These notes report only estimates from a machine-learned model of what the named methods would give, not calculations or measurements. Some random noise has been added.

In the ML-r2SCAN description of Ag at an interstitial site at the interface between amorphous Tb2O3 and Si(001) (remark: an idealized interface; a learned potential made the glass), the bulk-to-interface segregation energy is -1.1 eV.
Here the relaxed work of separation (impurity left on the energetically preferred surface) for Ca(001) deposited over an amount of C equivalent to 1.88 ML on ScB2(10-11) (aluminium diboride structure) (remark: this method has passed no lab check, and failed one on pairs that react) is given by ML-r2SCAN+rVV10 as 1.83 J/m².
Entry for Sb(0001) in contact with CoSi2(111) (fluorite structure) across an interface containing 2.7e14 atoms/cm² of Cr (remark: not checked against measurements): ML-r2SCAN relaxed separation work (lower of the values for leaving the impurity on the film or on the substrate) = about 0.9 J/m2.
The entry for an extra Sc atom between lattice sites in the interfacial region of HfGe2/Ge(001) (remark: an idealized interface) records the ML-r2SCAN dopant segregation energy as -2.13 eV.
Q: What is the ML-HSE06 pair binding energy for the nearest-neighbour configuration of an extra N atom between lattice sites and substitutional Cr on the Si site in silicon (remark: all defects neutral)? A: 2.4 eV.
The ML-HSE06 prediction for the pair binding energy of zinc-blende GaSb with a single Bi atom replacing Sb sitting right next to the Br_Sb substitutional defect (remark: all defects neutral) is 0.13 eV.
In this work, the relaxed work of separation for the interface between Mg(0001) and W-ended W2B(001) (CuAl2 structure) containing 9.2 atoms of F per square nanometre (remark: not checked against measurements) at the ML-r2SCAN level is about 2.1 J/m².
For a system consisting of Cu3Au(111) on tetragonal zirconia-type ZrO2(101) with B at a dose of 1.0e15 cm^-2 between them (remark: this method failed a lab check: a work of adhesion's change between two substrates), the ML-r2SCAN+rVV10 relaxed work of separation (cost per unit area of detaching the film, with the impurity on the more favourable face) is 1.50 J/m².
With the ML-r2SCAN functional, the work of separation (relaxed separated slabs minus the joined interface, per unit area, with the impurity on its preferred side) for the Mo(110)/SiO2(0001) (quartz structure) interface with a sheet density of 9.7e14 F atoms per cm² (remark: not checked against measurements) works out to 0.2 J/m2.
The best-site segregation energy that ML-r2SCAN assigns to the Li_i defect at an interface site in the amorphous SiO2/Si(001) stack (remark: an idealized interface; a learned potential made the glass) is about -1.5 eV.
The value we adopt for the ML-HSE06 total binding energy (energy released on assembling the neutral cluster from isolated neutral defects) of a single SeTeV defect in Si (Fd-3m) is 5.6 eV.
If ML-r2SCAN is used for a single Sb atom replacing Ge in the interfacial region of amorphous Tm0.9Zn0.1O1.45/Ge(001) (remark: an idealized interface; a learned potential made the glass), the resulting best-site segregation energy is -1.4 eV.
For a system consisting of Ta substituting for W paired with the Sc-on-W substitution at nearest-neighbour distance in bulk 2H-WSe2, the ML-HSE06 pair binding strength (energy by which the neutral pair lies below its separate neutral constituents) is 0.5 eV.
For Si-ended CoSi(111) (FeSi structure) covered first with Mg at an areal density of 12.8 nm^-2 and then with Na(110) (remark: this method has passed no lab check, and failed one on pairs that react), we find the ML-r2SCAN+rVV10 work of separation (relaxed separated slabs minus the joined interface, per unit area, with the impurity on its preferred side) to be 1.0 J/m2.
